Approximate values from a learned model for known or invented materials (not calculations)

an ML model of a dielectric-dependent hybrid + SOC gives BaTiO₃/Y₀.₅Bi₀.₅ScO₃ on Sr₀.₅Pb₀.₅SnO₃(001) (remark: this method failed a lab check) a band offset VBM(BaTiO₃) − VBM(Y₀.₅Bi₀.₅ScO₃) of -0.5 eV.